Calculated results with some random noise added

- rutile GeO2, Al_Ge-Ga_Ge pair: approximate HSE06 transition level above valence band (-1/-2) 1.2 eV
- monoclinic ZrO2, N_O substitutional defect in the first coordination shell of substitutional Y on the Zr site: approximate HSE06 ε(+1/-2) above the valence band maximum 2.22 eV
- zinc-blende SiGe, complex of a boron atom occupying a germanium site and a silicon vacancy, an ordered alloy: approximate HSE06 ε(0/-1) − E_V 0.37 eV
- monoclinic HfO2, Nb on Hf's site next to a vacancy of O: approximate HSE06 -2/-3 level, VBM-referenced 5.53 eV
- wurtzite AlN [P63mc], Si_Al-Zr_Al pair: approximate HSE06 +1/0 level relative to the VBM 4.75 eV
- cubic BN, 1NN complex of C substituting for N with C occupying one N site: approximate HSE06 position of the +1/0 level above the VBM -0.18 eV
- zinc-blende ZnTe, N replacing a Te atom next to a V_Zn vacancy: approximate HSE06 (remark: N_Te–v_Zn can rearrange into a lower defect) ε(-2/-3) − E_V 1.93 eV
- HfZrO4 [Pc], first-neighbour pair formed by the C_O substitutional defect and an extra H atom between lattice sites, an ordered alloy: approximate HSE06 ε(+3/+1) − E_V 2.29 eV
- zircon, ZrSiO4, H_i interstitial beside the O vacancy: approximate HSE06 transition level above valence band (-2/-3) 6.29 eV
- wurtzite GaN, P on N's site next to P on N's site: approximate HSE06 location of ε(+2/0) above the valence band edge 1.18 eV
- hafnon (HfSiO4), Al in place of one Si atom paired with a H atom at an interstitial site: approximate HSE06 transition level above valence band (0/-2) 4.92 eV
- Si2N2O [Cmc21], first-neighbour pair formed by a single N vacancy and B on the Si sublattice: approximate HSE06 (remark: B_Si–v_N(+2) can rearrange into a lower defect; B_Si–v_N can rearrange into a lower defect) transition level above valence band (+2/0) 0.82 eV
- rhombohedral LaAlO3 [R-3c], N_O-N_O complex: approximate HSE06 0/-2 level, VBM-referenced 2.13 eV
- zinc-blende InP, Cd on the In sublattice paired with an empty In lattice site at nearest-neighbour distance: approximate HSE06 (remark: Cd_In–v_In(0) can rearrange into a lower defect; the host may rearrange around Cd_In–v_In(0); Cd_In–v_In can rearrange into a lower defect) transition level for 0/-3 relative to the VBM 1.06 eV
- C [Fd-3m], Be_C-P_C complex: approximate HSE06 thermodynamic charge transition level (+1/0) from the valence band 1.06 eV
- β-Ga2O3, S on the O site paired with a missing Ga atom: approximate HSE06 (remark: S_O–v_Ga(+5) may not be converged; S_O–v_Ga(+3) can rearrange into a lower defect; S_O–v_Ga can rearrange into a lower defect) transition level above valence band (+5/+3) 1.27 eV
- zinc-blende GaAs, Cu replacing a Ga atom: approximate HSE06 transition level above valence band (0/-1) 0.17 eV
- diamond cubic Si [Fd-3m], Sn on the Si sublattice adjacent to one Au atom in place of a host Si atom: approximate HSE06 +1/0 level relative to the VBM 0.85 eV
- α-quartz SiO2, C at a site normally held by O and F at an interstitial site side by side: approximate HSE06 (remark: C_O–F_i(+3) can rearrange into a lower defect; C_O–F_i(+3) may not be converged; C_O–F_i can rearrange into a lower defect; the host may rearrange around C_O–F_i(+3)) ε(+3/+1) above the valence band maximum 1.05 eV
- corundum (Al2O3), F_O-N_O complex: approximate HSE06 location of ε(+2/+1) above the valence band edge 0.85 eV
- 2H-WSe2 [P63/mmc], Cl on Se's site next to Cl on Se's site: approximate HSE06 (remark: Cl_Se–Cl_Se(+2) has its parts in two layers) transition level above valence band (+2/0) 0.75 eV
- cubic Y2O3 [Ia-3], F on O's site next to a vacancy of O: approximate HSE06 transition level above valence band (+2/+1) 4.18 eV
- bixbyite In2O3, nearest-neighbour configuration of substitutional N on the O site and one Al atom in place of a host In atom: approximate HSE06 (remark: the host may rearrange around Al_In–N_O(+4); the host may rearrange around Al_In–N_O(+3)) ε(+4/+3) referenced to the valence band edge 0.6 eV
- 4H-SiC, complex of a single Mg atom replacing Si and C on the Si sublattice at nearest-neighbour separation: approximate HSE06 ε(-1/-2) − E_V 0.99 eV
- rutile SnO2, In replacing a Sn atom next to a N_O substitution: approximate HSE06 thermodynamic +3/-1 level above the valence band 1.08 eV
- hexagonal La2O3 [P-3m1], 1NN complex of Zr occupying one La site with the Hf-on-La substitution: approximate HSE06 (remark: a level of Hf_La–Zr_La(-1) may be missing) transition level above valence band (0/-1) 5.18 eV
- cubic Sc2O3, N in place of one O atom: approximate HSE06 ε(+4/+2) − E_V 1.55 eV
- 2H-WS2, complex of Cl at a S site and Mo in place of one W atom: approximate HSE06 (remark: at or just beyond a band edge in HSE06) transition level for 0/-1 relative to the VBM 1.05 eV
- zinc-blende ZnS, Ag on Zn's site next to interstitial H: approximate HSE06 E(+1/0) − E_VBM 0.16 eV
- In0.5Ga0.5As, with In and Ga in alternate (001) planes (the real alloy is mostly random), Si on In's site next to a vacancy of In: approximate HSE06 ε(-1/-2) above the valence band maximum 0.41 eV
- β-Si3N4, Ge_Si-Si_N complex: approximate HSE06 (remark: Ge_Si–Si_N(+1) can rearrange into a lower defect; the host may rearrange around Ge_Si–Si_N(+1); Ge_Si–Si_N can rearrange into a lower defect) +1/-1 charge-state transition energy above the VBM 2.32 eV
- sphalerite-type CdTe, P on Te's site next to a vacancy of Cd: approximate HSE06 (remark: the host may rearrange around P_Te–v_Cd(+1); the host may rearrange around P_Te–v_Cd(-1); P_Te–v_Cd can rearrange into a lower defect) +1/-1 ionization level above the VBM 0.8 eV